ML estimates for known or invented materials:

ML-hybrid DFT (HSE06) predicts that a Cu(Zn) center in BeZn₃Te₄ (P-43m) (remark: further charges may be stable) has a (0/1−) charge transition level above the VBM of 0.3 eV.
ML-hybrid DFT (HSE06) gives a Mg(Y) center in CuY₂O₄ (I4/mmm) (remark: further charges may be stable) a (0/1−) charge transition level above the VBM of 0.3 eV.